Compound & Symmetry & Case & Functional & Remark & Result \\
\hline
triclinic C$_{7}$H$_{12}$ClNO$_{6}$ & P$\bar{1}$ & O interstitial (O$_{i}$), in the growth regime where the defect forms most readily & ML-r2SCAN with HSE06 band edges & further charges may be stable & formation energy in the -1 charge state with the Fermi level at the valence band maximum 4.8 eV \\
orthorhombic AlGa$_{3}$ & Pmmn & - & ML-r2SCAN meta-GGA & - & ρ$_{0λ}$ along the best axis 6.3 ×10⁻¹⁶ Ω m² \\
monoclinic F$_{8}$IrK$_{2}$ & C2/m & - & ML-r2SCAN shifted to the HSE06 gap & - & estimated excess of the optical onset over the energy gap 0.11 eV \\
orthorhombic FeInO$_{3}$ & Pnma & absolute temperature 300 K & ML-r2SCAN meta-GGA & - & wave-like tunneling share of κ$_{L}$ in percent 14 \\
Mg2CuRh5B2 & P4/mbm & - & ML-r2SCAN meta-GGA & - & crystal binding energy relative to isolated atoms 5.2 eV atom⁻¹ \\
body-centered tetragonal In(001) on top of orthorhombic PtSi(011) & - & - & ML-r2SCAN+rVV10 & - & ΔΦ (In relative to PtSi) -1.0 eV \\
rhombohedral AsNiO$_{2}$ & R$\bar{3}$m & - & ML-r2SCAN+U & - & stiffness matrix element C$_{44}$ 52 GPa \\
tetragonal F$_{7}$Rb$_{3}$Zn & P4/mbm & - & ML-HSE06 hybrid DFT & - & estimated minimum vertical gap between the valence and conduction bands 1.6 eV \\